Estimates, from a fitted model

IIRC the ML-estimated band-gap energy of Te0.44GaSe0.56 is around 1.68 eV.
IIRC the ML-estimated band-gap energy of Li5Te3 is around 2.54 eV.